None of the values below was calculated or measured; each is a machine-learned estimate of what the named method would yield. Some random noise has been added.

In ML-r2SCAN+rVV10, the relaxed adhesion energy (work per area to split the interface, minimized over which surface keeps the impurity) associated with Al(111) on TiSi-ended Mn5Si3-type Ti5Si3(0001) with 12.5 O atoms per square nanometre where the two meet (remark: this method has passed no lab check, and failed one on pairs that react) is 1.64 J/m².
What does ML-HSE06 give for the neutral-interstitial binding energy of O at an interstitial site added to a vacancy whose nearest neighbours include one In in silicon? 2.06 eV.
In ML-HSE06, the interstitial detachment energy (cost of moving the added interstitial far from the cluster, all species neutral) associated with a single Zn interstitial added to a complex of one vacancy and three As on adjoining lattice sites in Ge is 3.9 eV.
If you need the neutral-pair binding energy for the nearest-neighbour configuration of the Ti-on-Si substitution and the Sc interstitial in silicon, ML-HSE06 gives 1.4 eV.
We report the ML-r2SCAN segregation energy (minimum dopant energy over interface sites minus its energy within the semiconductor) for interstitial Zn at the buried interface of PtGa2-covered Ge(111) (remark: an idealized interface) as -1.9 eV.
The ML-HSE06 functional places the pair binding energy (neutral charge states, negative if unbound) for Br occupying one Si site and a single O interstitial on neighbouring sites in silicon at 1.80 eV.
Result for the Au(111)-on-SnO2(110) (rutile structure) interface carrying an amount of O equivalent to 0.42 ML (remark: not checked against measurements), ML-r2SCAN level, relaxed film-substrate work of separation: 0.89 J/m².
Using ML-r2SCAN, we find that the relaxed work of adhesion for the Rh(111)/Si-ended La2SiO5(010) (X1 oxyorthosilicate structure) interface after the addition of 4.8 atoms of N per square nanometre (remark: not checked against measurements) is 0.5 J/m².
In the case of a complex of Ru substituting for Ga and the Si_Ga substitutional defect at nearest-neighbour separation in GaAs, the pairing energy (isolated neutral defects minus neutral pair, positive if bound) from ML-HSE06 is 0.16 eV.
The ML-r2SCAN functional places the best-site segregation energy (interface minus semiconductor interior) for an interface between Y3Si5 and Ge(110) containing Mg substituting for Ge (remark: an idealized interface) at -1.87 eV.
Estimated segregation energy (dopant energy at the best interface site minus that inside the semiconductor) for the Sc interstitial at the boundary between Ge(110) and a film of RhSi (remark: an idealized interface) (ML-r2SCAN): -2.5 eV.
The ML-HSE06 functional places the binding energy (drop in energy from two distant neutral defects to one neutral pair) for a pair of adjacent defects in AlAs (F-43m) comprising S on the As sublattice and the Ge-on-Al substitution at 0.0 eV.
ML-HSE06 | the nearest-neighbour pair of Cu occupying one Si site and an interstitial Cl atom in Si (Fd-3m) | pair binding energy (neutral charge states, negative if unbound) | 1.8 eV
When the Cr(110)/ThO2(110) (fluorite structure) interface with 0.17 ML of Si (remark: this method failed a lab check: a work of adhesion's change between two substrates) is treated with ML-r2SCAN+rVV10, the separation energy per unit area (after relaxation, impurity kept on the side that minimizes the energy) is about 2.1 J/m².
Checked the ML-HSE06 defect-pair binding energy (all species neutral, positive for attraction) for anatase TiO2 containing one C atom in place of a host Ti atom and a single vanadium atom replacing Ti as nearest neighbours and got 1.0 eV.
Based on ML-HSE06, the pairwise binding energy for the first-neighbour pair formed by the Pt interstitial and a single Se atom replacing As in InGaAs2 (remark: all defects neutral) is estimated at about 0.7 eV.
Note on a complex of interstitial B and interstitial Cl at nearest-neighbour separation in HfSiO4 (I41/amd) (remark: all defects neutral): defect-pair binding energy with ML-HSE06 is 6.78 eV.
